Estimates, from a fitted model

# ML-estimated melting temperature [kelvin]; ML-estimated Vickers hardness [GPa]; ML-estimated volume per atom [Å³ per atom]; ML-estimated bulk modulus [GPa]
DyMnAlS4 [I-42m]: 1539 3.2 22 64
Nd26Sn9Ru8: 1289 3.6 28 58
Ca2NiTeO6: 1957 7.9 11.5 151
PbCu(TiO3)2: 1533 6.2 11.7 94
CuMn: 1332 2.6 13.3 99
HfBr4: 685 0.69 33 11.7
Be0.6Mg0.4O: 2276 11 8.0 185
LiSCN (lithium rhodanide): 554 1.4 17.7 14.8